{"compound": "amorphous Si65Ta30Ca5 oxynitride with 67% N", "method": "ML-r2SCAN+rVV10", "remark": "a learned potential made the glass", "E_form [eV atom⁻¹]": -1.7}
{"compound": "LiCuMg2Te3", "space_group": "Cmcm, #63", "method": "ML-HSE06", "predicted bandgap [eV]": 2.3}
{"compound": "CdZn7P16 (010)", "space_group": "Pc, #7", "method": "ML-r2SCAN+U", "surface energy γ [J m⁻²]": 0.7}
{"compound": "MgV2O6", "space_group": "Pbcn", "system": "Ce on V's site", "method": "ML-r2SCAN with HSE06 band edges", "remark": "further charges may be stable", "donor level (+/0) above E_v [eV]": 0.9}
{"compound": "amorphous Si57Ta33Ca10 oxynitride with 12% N", "method": "ML-r2SCAN+rVV10", "remark": "a learned potential made the glass", "ρ [g/cm³]": 4.5}
{"compound": "Ba3Si2PdO9 (0001)", "space_group": "P-3m1, #164", "method": "ML-r2SCAN", "surface energy γ [J m⁻²]": 0.7}
{"compound": "Mg4V2Nb3C3", "space_group": "C2/c, #15", "method": "ML-r2SCAN", "intraband plasma frequency [eV]": 2.8}
{"compound": "Ag contact on AlN(10-10)", "method": "ML-r2SCAN", "energy per unit interface area [J m⁻²]": 2.3}
{"compound": "Cs8SnGe3Se12", "space_group": "Cm", "method": "ML-r2SCAN+rVV10", "predicted bandgap [eV]": 2.1}
{"compound": "Ba3CaZn2W2O12", "space_group": "R3m, #160", "system": "barium antisite on the calcium site (Ba_Ca), at the chemical potential limit most favorable to the defect", "method": "ML-r2SCAN with HSE06 band edges", "remark": "further charges may be stable", "defect formation energy E^f for a mid-gap Fermi level [eV]": 0.3}
{"compound": "PdAuSn5", "space_group": "P4/mmm, #123", "method": "ML-r2SCAN", "E_f [eV atom⁻¹]": 0.0}
{"compound": "BaSrYTaO6 (100)", "space_group": "Pc, #7", "method": "ML-r2SCAN", "surface energy γ [J m⁻²]": 1.2}
{"compound": "amorphous Ta55Nb26Bi19 oxide", "method": "ML-r2SCAN", "remark": "a learned potential made the glass", "static relative permittivity ε_r": 22}
{"compound": "P-3m1 Ta2C(0001) on I4/mmm Ca4Bi2O(001)", "method": "ML-r2SCAN+rVV10 with HSE06 band edges", "remark": "this method failed a lab check", "n-type Schottky barrier [eV]": 0.0}
{"compound": "MgNbRhZn", "space_group": "F-43m", "method": "ML-r2SCAN", "remark": "without LO-TO splitting", "ω_max(Γ) [cm^-1]": 303}
{"compound": "Ta3O7F", "space_group": "R32, #155", "method": "ML-r2SCAN", "effective mass (holes) [m0]": 3.0}
{"compound": "KGaMo2O8", "space_group": "C2/c", "method": "ML-HSE06", "predicted bandgap [eV]": 5.3}
{"compound": "Sb2(TeO6)(SO4)2", "space_group": "R-3", "method": "ML-r2SCAN", "effective mass (holes) [m0]": 9}
{"compound": "CuSn2Sb3Te6Se2", "space_group": "P-42m, #111", "method": "ML-HSE06", "ε_∞": 24}
{"compound": "Nb2Ge (112)", "space_group": "I4/mmm, #139", "method": "ML-r2SCAN", "work function Φ [eV]": 4.1}
{"compound": "amorphous Ta90Si10 oxide", "method": "ML-r2SCAN", "remark": "a learned potential made the glass", "predicted band gap including tail states [eV]": 3.6}
{"compound": "ZnGeBa2", "space_group": "R3m, #160", "method": "ML-r2SCAN+rVV10", "remark": "without LO-TO splitting", "ω_max(Γ) [cm^-1]": 168}
{"compound": "melt-quenched amorphous Si36.12La2.78Pb0.79O26.54N33.77", "method": "ML-r2SCAN with HSE06's shift", "remark": "a learned potential made the glass; this method failed a lab check", "predicted Tauc bandgap E_g [eV]": 4.7}
{"compound": "Ga3P4 (10-10)", "space_group": "P3, #143", "method": "ML-RPBE", "H adsorption energy (RPBE) [eV]": -0.3}